Surrogate-model predictions

crystal	method	work of separation [J/m²]
Im-3m Mo(111) covered by P6_322 Ni3N(0001)	estimated r²SCAN+rVV10	4.63
Pbcn V2C(110) covered by Pm-3m Ni3Ge(110)	estimated r²SCAN+rVV10	5.75
R-3m Ba2NF(10-14) on P-43m Cu3TaSe4(100)	estimated r²SCAN+rVV10	1.3
Pm-3m ZrIr3(100) covered by P6_3/mmc V2AlC(0001)	estimated r²SCAN+rVV10	6.36
C2/m Ni3Sn4(20-1) on P63/mmc Ti2AlC(0001)	estimated r²SCAN+rVV10	3.69
I41md NbAs(101) on P-3m1 NiTe2(0001)	estimated r²SCAN+rVV10	1.36
Fd-3m Bi2Ru2O7(111) covered by P-62m Pd2Si(10-10)	estimated r²SCAN+rVV10	2.33
P-42_1m BaSe3(101) covered by P-62m CaP(10-10)	estimated r²SCAN+rVV10	1.19